ML-r²SCAN+rVV10 gives a (1 1 0)-oriented surface of Ag2MgSnS4 (space group Pc) a surface energy per unit area of 0.50 J m-2. ML-r2SCAN gives a (0 0 1)-oriented surface of ordered FeGa0.2Al0.8 (space group P4/mmm) a surface energy per unit area of 1.99 J m-2. ML-r2SCAN predicts that a (3 1 0)-oriented surface of CaCr4C4 (space group I4/m) has a surface energy per unit area of 1.80 J m-2. ML-r2SCAN gives a (10-12)-oriented surface of Hf5Sb3N (space group P63/mcm) a surface energy per unit area of 1.00 J m-2.